Q: What does ML-r2SCAN+rVV10 give for WSi2 (110) covered by Ta (110) (remark: this method failed a lab check)?
A: The adhesion energy Wad (capped at twice the metal's surface energy) is 5.1 J/m^2.

Task: estimate the ML-r2SCAN+rVV10 result for TiN (001) covered by In (101) (remark: this method failed a lab check).
Answer: adhesion energy Wad (capped at twice the metal's surface energy) 1.00 J/m^2

Task: estimate the ML-r2SCAN+rVV10 result for Pb(111) on Mo2N(101) (anti-anatase structure) (remark: this method failed a lab check).
Answer: adhesion energy Wad (capped at twice the metal's surface energy) 0.93 J/m^2

Q: What does ML-r2SCAN+rVV10 give for ZnTiO3 (0001) covered by Ba (110) (remark: this method failed a lab check)?
A: The adhesion energy Wad (capped at twice the metal's surface energy) is 0.85 J/m^2.

Q: What does ML-r2SCAN+rVV10 give for BaF2 (111) covered by Co (0001) (remark: this method failed a lab check)?
A: The adhesion energy Wad (capped at twice the metal's surface energy) is 0.55 J/m^2.

Q: What does ML-r2SCAN+rVV10 give for YSi (010) covered by Ag (111) (remark: this method failed a lab check)?
A: The adhesion energy Wad (capped at twice the metal's surface energy) is 1.83 J/m^2.

Task: estimate the ML-r2SCAN+rVV10 result for V-terminated V2AlC (0001) covered by Pt (001) (remark: this method failed a lab check).
Answer: adhesion energy Wad (capped at twice the metal's surface energy) 4.89 J/m^2

Task: estimate the ML-r2SCAN+rVV10 result for Hf(0001) on HfGeO4(112) (scheelite structure) (remark: this method failed a lab check).
Answer: adhesion energy Wad (capped at twice the metal's surface energy) 3.43 J/m^2